# A fitted model's guesses (not first-principles results)

KIn3Cr2O8(OH)6 (R-3m) by ML-r2SCANh -> estimated electronic band gap 3.91 eV
Ag2GeHgS3Te (Fdd2) by ML-r²SCAN -> estimated electronic band gap 0.32 eV
NbMoO2 (Pmn21) by ML-r²SCAN -> estimated electronic band gap 0.00 eV
Ag2CaSi (Cmcm) by ML-r²SCAN -> estimated electronic band gap 0.00 eV
Bi3Pb2 (R-3m) by ML-r2SCAN+rVV10 -> estimated electronic band gap 0.00 eV
CoLu2NiRh5Zn6 (P1) by ML-r²SCAN -> estimated electronic band gap 0.00 eV
BaF4Ge (P1) by ML-r²SCAN -> estimated electronic band gap 4.72 eV
CIrTi3 (P21/m) by ML-r²SCAN -> estimated electronic band gap 0.00 eV